At the ML-HSE06 + SOC level, an InP0.25As0.75/In0.5625Al0.4375As0.5625Sb0.4375 heterostructure grown on Al0.4375Ga0.5625Sb(001) (remark: this method failed a lab check) shows an Ev(InAs0.75P0.25) - Ev(In0.5625Al0.4375As0.5625Sb0.4375) of -0.2 eV. At the ML-HSE06 + SOC level, an Al0.375In0.625As/In0.9375Al0.0625As0.6875Sb0.3125 heterostructure grown on In0.75Al0.25As(001) (remark: this method failed a lab check) shows an Ev(In0.625Al0.375As) - Ev(In0.9375Al0.0625As0.6875Sb0.3125) of -0.6 eV. According to ML-HSE06 + SOC, a Ga0.125Al0.875As/InSb0.0625P0.9375 heterostructure grown on InP(001) (remark: this method failed a lab check) has an Ev(Al0.875Ga0.125As) - Ev(InP0.9375Sb0.0625) of -0.1 eV. At the ML-HSE06 + SOC level, In0.9375Al0.0625As0.5625P0.4375/In0.1875Ga0.8125Sb on GaSb(001) (remark: this method failed a lab check) shows an Ev(In0.9375Al0.0625As0.5625P0.4375) - Ev(In0.1875Ga0.8125Sb) of -0.7 eV. According to ML-HSE06 + SOC, an AlSb0.25As0.75/AlP0.5As0.5 heterostructure grown on AlAs0.5P0.5(001) (remark: this method failed a lab check) has an Ev(AlAs0.75Sb0.25) - Ev(AlAs0.5P0.5) of 0.8 eV. According to ML-HSE06 + SOC, a Zn0.5Hg0.5S/GaAs heterostructure grown on Si0.5Ge0.5(001) (remark: this method failed a lab check) has an Ev(Hg0.5Zn0.5S) - Ev(GaAs) of -1.0 eV. At the ML-HSE06 + SOC level, GaAs0.3125Sb0.6875/In0.0625Al0.5625Ga0.375As0.4375Sb0.5625 on InP(001) (remark: this method failed a lab check) shows an Ev(GaAs0.3125Sb0.6875) - Ev(In0.0625Al0.5625Ga0.375As0.4375Sb0.5625) of 0.4 eV. According to ML-HSE06 + SOC, ZnSe0.625Te0.375/MgS0.25Se0.4375Te0.3125 on InP(001) (remark: this method failed a lab check) has an Ev(ZnSe0.625Te0.375) - Ev(MgS0.25Se0.4375Te0.3125) of 0.6 eV. According to ML-HSE06 + SOC, a Ga0.625In0.375As/AlAs0.25P0.3125Sb0.4375 heterostructure grown on Al0.5Ga0.5As(001) (remark: this method failed a lab check) has an Ev(In0.375Ga0.625As) - Ev(AlAs0.25P0.3125Sb0.4375) of 0.1 eV. At the ML-HSE06 + SOC level, an AlP0.875As0.125/Sn heterostructure grown on GaP(001) (remark: this method failed a lab check) shows an Ev(AlAs0.125P0.875) - Ev(Sn) of -1.8 eV. At the ML-HSE06 + SOC level, In0.0625Al0.9375P/GaAs0.9375Sb0.0625 on GaAs(001) (remark: this method failed a lab check) shows an Ev(In0.0625Al0.9375P) - Ev(GaAs0.9375Sb0.0625) of -1.0 eV. At the ML-HSE06 + SOC level, an Al0.1875In0.8125As/AlSb0.75As0.25 heterostructure grown on InAs0.625P0.375(001) (remark: this method failed a lab check) shows an Ev(In0.8125Al0.1875As) - Ev(AlAs0.25Sb0.75) of -0.2 eV.